Surrogate-model predictions

| Crystal | Symmetry | Case | Theory | Remark | Result |
|---|---|---|---|---|---|
| α-quartz silicon(IV) oxide | - | niobium-phosphorus pair (NbSi–PO) | surrogate HSE06 hybrid DFT | - | complex binding energy for (Nb_Si–P_O)[-2] from Nb_Si[-1] + P_O[-1] (energy released on pairing) 0.18 eV |
| TiO2 | I41/amd | Ta migration by the interstitial mechanism, anatase, charge +5 | ML-r2SCAN meta-GGA | - | migration barrier 2.15 eV |
| zinc-blende gallium monoarsenide | F-43m | titanium-beryllium pair (Ti_Ga–Be_i) | estimated HSE06 hybrid DFT | - | complex binding energy for neutral pair from neutral constituents (energy released on pairing) 0.43 eV |
| wurtzite zinc monoxide | P63mc | cadmium-germanium pair (CdZn–GeZn) | surrogate HSE06 hybrid DFT | shallow levels aren't counted | E(+2/+1) - E_VBM 2.32 eV |
| cubic Ge (germanium) | Fd-3m | oxygen hopping between interstitial positions, diamond-cubic, 2- charge state | ML-r2SCAN meta-GGA | - | migration barrier 1.32 eV |
| fluorite calcium difluoride | - | complex of a lithium interstitial defect and a vanadium interstitial defect | estimated HSE06 hybrid DFT | shallow levels aren't counted | E(+3/+2) - E_VBM 4.77 eV |
| monoclinic ZrO2 (zirconium(IV) oxide) | P21/c | bismuth hopping between interstitial positions, monoclinic, 3+ charge state | surrogate r2SCAN meta-GGA | - | migration barrier 2.25 eV |
| monoclinic hafnium(IV) oxide | - | sodium-scandium pair (NaHf–ScHf) | surrogate HSE06 hybrid DFT | - | complex binding energy for neutral pair from neutral constituents (energy released on pairing) 0.9 eV |
| quartz-type germanium(IV) oxide | - | titanium-chlorine pair (Ti_Ge–Cl_i) | ML-estimated HSE06 hybrid DFT | - | complex binding energy for neutral pair from neutral constituents (energy released on pairing) 0.59 eV |
| HfZrO4 | Pc | Fe on Hf's site next to Sr on Hf's site, an ordered alloy | ML-HSE06 hybrid DFT | - | complex binding energy for (Fe_Hf–Sr_Hf)[+1] from Fe_Hf[+1] + Sr_Hf[0] (energy released on pairing) 0.66 eV |
| cubic diindium trioxide | - | hafnium-selenium pair (HfIn–SeO) | surrogate HSE06 hybrid DFT | shallow levels aren't counted | E(+3/+1) - E_VBM 1.01 eV |
| cubic diamond (carbon) | - | hydrogen-carbon pair (H_C–C_i) | ML-estimated HSE06 hybrid DFT | shallow levels aren't counted | E(0/-1) - E_VBM 3.02 eV |
| zinc-blende AlAs | F-43m | Te on As's site next to interstitial Fe | estimated HSE06 hybrid DFT | - | complex binding energy for p-type limit, E_F = E_v (energy released on pairing) -0.54 eV |
| cubic BAs | F-43m | B on As's site next to interstitial O | estimated HSE06 hybrid DFT | - | complex binding energy for neutral pair from neutral constituents (energy released on pairing) 1.77 eV |
| rhombohedral Al2O3 (aluminum(III) oxide) | R-3c | rhenium hopping between interstitial positions, corundum, 1+ charge state | ML-r2SCAN meta-GGA | - | migration barrier 3.38 eV |
| wurtzite aluminium nitride | P63mc | scandium-zirconium pair (ScAl–ZrAl) | ML-predicted HSE06 hybrid DFT | shallow levels aren't counted | E(0/-1) - E_VBM 5.01 eV |
| cubic Pt (platinum) | Fm-3m | diffusion of platinum-site lanthanum via platinum vacancies, fcc | ML-estimated r2SCAN meta-GGA | - | migration barrier 2.05 eV |
| α-tin(II) oxide | P4/nmm | sulfur-vacancy pair (SO–VSn) | ML-estimated HSE06 hybrid DFT | - | complex binding energy for n-type limit, E_F = E_c (energy released on pairing) 0.61 eV |
| cubic yttrium sesquioxide | Ia-3 | hafnium-tungsten pair (HfY–WY) | estimated HSE06 hybrid DFT | - | complex binding energy for neutral pair from neutral constituents (energy released on pairing) 0.57 eV |
| SiC | F-43m | In migration by the interstitial mechanism, 3C, charge +1 | surrogate r2SCAN meta-GGA | - | migration barrier 2.43 eV |
| beta-Ga2O3 | C2/m | Ta on Ga's site next to Zr on Ga's site | estimated HSE06 hybrid DFT | - | complex binding energy for neutral pair from neutral constituents (energy released on pairing) 0.18 eV |
| cubic ZnSe (zinc monoselenide) | F-43m | diffusion of selenium-site sulfur via selenium vacancies, zinc-blende, 2- charge state | estimated HSE06 hybrid DFT | - | migration barrier 2.51 eV |
| zinc-blende cadmium(II) telluride | F-43m | calcium-vacancy pair (CaCd–VCd) | ML-HSE06 hybrid DFT | shallow levels aren't counted | E(0/-2) - E_VBM 0.64 eV |
| rhombohedral lanthanum aluminium oxide | - | cadmium-lithium pair (Cd_Al–Li_i) | ML-predicted HSE06 hybrid DFT | - | complex binding energy for (Cd_Al–Li_i)[0] from Cd_Al[-1] + Li_i[+1] (energy released on pairing) 0.32 eV |